Estimated by a model fitted to DFT

ML-r2SCAN+rVV10 predicts that I4/mmm In(110) on R-3 Y6WO12(11-20) (remark: this method failed a lab check: work of separation) has an ideal work of separation (W_sep) of 0.8 J/m^2.

ML-r2SCAN+rVV10 gives a face-centered cubic lead(111)/γ-Ni(100) stack an ideal work of separation (W_sep) of 2.78 J/m^2.

ML-r2SCAN+rVV10 predicts that a cubic V₃Sb(110)/cubic zirconium carbide (100) stack has an ideal work of separation (W_sep) of 3.7 J/m^2.

ML-r2SCAN+rVV10 gives I41md TaAs(001) on I41/amd HfSiO4(101) (remark: this method failed a lab check: work of separation) an ideal work of separation (W_sep) of 1.77 J/m^2.

ML-r2SCAN+rVV10 gives a cubic lanthanum monoselenide (100)/cubic perovskite potassium magnesium hydride (110) stack (remark: this method failed a lab check: work of separation) an ideal work of separation (W_sep) of 0.79 J/m^2.

ML-r2SCAN+rVV10 predicts that a cubic nickel monoaluminide (110)/cubic cobalt aluminide (100) stack has an ideal work of separation (W_sep) of 4.8 J/m^2.

ML-r2SCAN+rVV10 predicts that a cubic lanthanum monosulfide (100)/CsCl-type VTc(110) stack has an ideal work of separation (W_sep) of 2.14 J/m^2.

ML-r2SCAN+rVV10 predicts that a rhombohedral cadmium cyanamide (011̄2)/cubic germanium telluride (110) stack has an ideal work of separation (W_sep) of 0.44 J/m^2.

ML-r2SCAN+rVV10 gives a skutterudite cobalt triantimonide (110)/cubic indium arsenide (110) stack an ideal work of separation (W_sep) of 1.23 J/m^2.

ML-r2SCAN+rVV10 gives an orthorhombic barium metaniobate (010)/orthorhombic germanium difluoride (100) stack an ideal work of separation (W_sep) of 0.65 J/m^2.

ML-r2SCAN+rVV10 predicts that a monoclinic Ga₄GeO₈(001)/chalcopyrite silver aluminum telluride (110) stack has an ideal work of separation (W_sep) of 0.92 J/m^2.

ML-r2SCAN+rVV10 gives a GdFeO3-type SRO(010)/cubic Cu₃Au(110) stack an ideal work of separation (W_sep) of 2.29 J/m^2.

ML-r2SCAN+rVV10 gives P6422 TaSi2(10-11) on P63/mmc Ru(0001) an ideal work of separation (W_sep) of 4.57 J/m^2.

ML-r2SCAN+rVV10 predicts that a defect chalcopyrite zinc indium telluride (100)/cubic antiperovskite Na₃OCl(100) stack has an ideal work of separation (W_sep) of 0.38 J/m^2.

ML-r2SCAN+rVV10 predicts that an orthorhombic Nb₂B₃(010)/orthorhombic tungsten diphosphide (021) stack has an ideal work of separation (W_sep) of 3.92 J/m^2.

ML-r2SCAN+rVV10 gives Pnma IrGe(001) on I4/mmm TiAl3(101) an ideal work of separation (W_sep) of 3.52 J/m^2.